a ZrVSi contact to 3C-SiC(110) was studied in ML-r2SCAN, where its interfacial energy γ equals 2.1 J m-2. a TaGe2 contact to 3C-SiC(110) was studied in ML-r2SCAN, where its interfacial energy γ equals 2.5 J m-2.